A fitted model's guesses for materials that may not exist.

At the ML-r2SCAN level, AlNiRuZr (#216) shows an energy of cohesion of 5.71 eV per atom.